Neural-network predictions for materials that may not exist (not calculations).

Compound & Space group & System & Method & Remark & Result \\
\hline
Ge2H3Br & P6_3mc & - & ML-r2SCAN+rVV10 & - & cell volume per atom 18 Å3/atom \\
LaYIn2Zn & Imm2 & - & ML-r2SCAN & - & elastic constant C11 105 GPa \\
TaMoC & P4/nmm & - & ML-r2SCAN & - & λ_dip (reflectance) 495 nm \\
diberyllium carbide & Fm-3m & Si dopant on a C site, under the most favorable growth conditions for the defect & ML-r2SCAN with HSE06 band edges & further charges may be stable & formation energy (charge +1, Fermi level at VBM) 4.9 eV \\
RbAlSnS4 & I-4 & - & ML-HSE06 & - & cell volume per atom 30 Å3/atom \\
Y6Ge8IrRu3 & P321 & - & ML-r2SCAN & - & elastic constant C33 187 GPa \\
Hf8Al3Ga2Sn3Pd4 & P4/mmm & - & ML-r2SCAN & - & R(550 nm) 53 % \\
Ti2CrIr & Fm-3m & - & ML-r2SCAN & - & ε2^inter(1.5 eV) 24 \\
La6Eu14Te7PtBr24 & P-1 & - & ML-r2SCAN+rVV10 & - & maximum phonon gap 7 cm-1 \\
PaTl3As2O7 & Imm2 & - & ML-r2SCAN+SOC & - & magnitude of the conduction-band spin splitting 32 meV \\
FeGa5Sn4 & P4/mmm & - & ML-r2SCAN & - & ε2^inter(3 eV) 14 \\
Zr2Co2IrPdAl2 & P-4m2 & - & ML-r2SCAN & - & elastic constant C44 92 GPa \\
IrAuSr & Imm2 & - & ML-r2SCAN & - & minimum Drude plasma frequency over polarization directions 2.5 eV \\
Y2Ag2O2SeS & P4mm & - & ML-r2SCAN & - & maximum phonon gap 21 cm-1 \\
Ti2NiAl & P4/mmm & - & ML-r2SCAN & - & longitudinal wave velocity 6.5 km/s \\
YOCl & Pmmn & - & ML-r2SCAN & - & absolute infrared intensity of the most intense band 770 km/mol \\
F-43m HoAuSn(110) on Fm-3m MgO(100) & - & - & ML-r2SCAN+rVV10 & - & interface dipole barrier 1.5 eV \\
Zn3La2O6 & Pmc2_1 & - & ML-r2SCAN & - & longitudinal d_max 6 pC/N \\
CdZnSe2 & Pmc21 & - & ML-r2SCAN+SOC & - & VB spin-splitting coefficient α 0.091 eV Å \\
Mn2HgCaSe4 & Cm & (001) surface, from the bulk band edges & ML-HSE06 & - & EA 4.4 eV \\
Ta3WMn2 & P4/mmm & - & ML-r2SCAN & - & hyperbolic bandwidth 0.00 eV \\
P42/mnm RuO2(100) on Cmce BaSiN2(010) & - & - & ML-r2SCAN+rVV10 & - & interface dipole barrier 3.8 eV \\
Ga2Se5 & Cc & - & ML-r2SCAN+rVV10 & - & mean sound speed 1.8 km/s \\
Ho2Ni(SeO4)2(TeO3)2 & P-1 & - & ML-r2SCAN & 4f moments left out & logarithmic derivative of the magnetic moment with respect to volume 0.0 \\